formula & space group & functional & result \\
\hline
SnCs$_4$Te$_2$S$_2$ & Pnma & ML-r2SCAN+rVV10 & hole effective mass m$_p$* 2.6 m0 \\
GaZn$_3$Mn$_8$Te$_{12}$ & P$\bar{1}$ & ML-r2SCAN, without spin-orbit coupling, averaged at 300 K, over all directions & avg. m$_h$* 0.9 m0 \\
Gd3CuO6 & P-1 & ML-DFT (r2SCAN) & hole effective mass m$_p$* 2.1 m0 \\
Mn$_4$Co$_3$O$_{14}$ & P31m & ML-r2SCAN+U & hole effective mass m$_p$* 8 m0 \\
BeMgSe$_2$ & Pna2$_1$ & ML-DFT (r2SCAN) & hole effective mass m$_p$* 1.0 m0 \\
RbCsTe & R3m & ML-r2SCAN+rVV10 & hole effective mass m$_p$* 2.8 m0 \\
Cd$_{12}$BrCl$_3$F$_{20}$ & C2/c & ML-r2SCAN+rVV10, averaged at 300 K & avg. m$_h$* 6 m0 \\
Ba3Ti3O6(LaO3)2 & P-62m & ML-DFT (r2SCAN) & hole effective mass m$_p$* 5 m0 \\
Ca3AlTeSe3 & C2/m & ML-r2SCAN+rVV10 & hole effective mass m$_p$* 1.6 m0 \\
Gd$_2$Ba$_3$O$_6$ & I4/mmm & ML-DFT (r2SCAN) & hole effective mass m$_p$* 1.7 m0 \\
PtAuS$_2$O$_8$ & C2/m & ML-DFT (r2SCAN) & hole effective mass m$_p$* 4 m0 \\
In$_4$ZnP$_4$S & P$\bar{1}$ & ML-r2SCAN+rVV10 & hole effective mass m$_p$* 0.6 m0 \\
CuLuDy$_3$SO$_{11}$ & P3$_1$ & ML-DFT (r2SCAN) & hole effective mass m$_p$* 12 m0 \\
NbBr2Cl2 & Immm & ML-r2SCAN+rVV10 & hole effective mass m$_p$* 12 m0 \\
CuBC$_4$O$_4$ & P$\bar{4}$3m & ML-DFT (r2SCAN) & hole effective mass m$_p$* 10 m0 \\
(C$_6$H$_8$N$_4$)Cl$_2$ & C2/m & ML-r2SCAN+rVV10 & hole effective mass m$_p$* 4 m0 \\
SnMn$_3$F$_{14}$ & P1 & ML-r2SCAN+U & hole effective mass m$_p$* 5 m0 \\
melilite-type ZnCa$_2$Ge$_2$O$_7$ & - & ML-DFT (r2SCAN) & hole effective mass m$_p$* 4 m0 \\
AcO$_2$H$_2$I & P2$_1$/m & ML-r2SCAN+rVV10 & hole effective mass m$_p$* 1.1 m0 \\
IrF$_4$ (iridium tetrafluoride) & Fdd2 & ML-DFT (r2SCAN) & hole effective mass m$_p$* 11 m0 \\
Cd$_2$Zn$_2$Cs$_4$ClF$_{15}$ & P1 & ML-DFT (r2SCAN) & hole effective mass m$_p$* 11 m0 \\
InAgRb$_2$Cl$_6$ & Fm$\bar{3}$m & ML-r2SCAN+rVV10 & hole effective mass m$_p$* 0.8 m0 \\
TiVO3 & Pnma & ML-DFT (r2SCAN) & hole effective mass m$_p$* 7 m0 \\
Ge$_{12}$H$_{14}$I$_2$O$_6$Te & C2 & ML-r2SCAN+rVV10 & hole effective mass m$_p$* 2.1 m0 \\